{"formula": "AgCuIn2Te4", "sg": "I-42m", "xc": "ML-r2SCAN", "largest thickness-shear coupling k² [%]": 0.0}
{"formula": "Ag2In2SiSe6", "sg": "No. 9", "xc": "ML-r2SCAN", "largest thickness-shear coupling k² [%]": 2.2}
{"formula": "Zn4CdS5", "sg": "No. 119", "xc": "ML-r2SCAN", "largest thickness-shear coupling k² [%]": 1.2}
{"formula": "Ag6TaVS8", "sg": "P-4m2", "xc": "ML-r2SCAN+rVV10 and r2SCAN", "largest thickness-shear coupling k² [%]": 1.2}